formula & space group & functional & remark & result \\
\hline
ytterbium gallium chromium oxide Yb$_{2}$GaCrO$_{6}$ & #87 & ML-r2SCAN meta-GGA & - & formation energy -2.86 eV per atom \\
P63/m Nb3Te4(10-10) on R32 Ga7Te10(01-12) & - & ML-r2SCAN+rVV10 with HSE06 band edges & this method failed a lab check & electron barrier 0.85 eV \\
L12-ordered CuAu$_{3}$(100) deposited on cubic PbTiO$_{3}$(100) & - & ML-r2SCAN+rVV10 with HSE06 band edges & this method failed a lab check & electron barrier 0.36 eV \\
Al0.125Ga0.875P0.6875Sb0.3125/Ge on Si0.25Ge0.75(110) & - & ML-HSE06 + SOC & this method failed a lab check & electron barrier from the first layer into the second -0.20 eV \\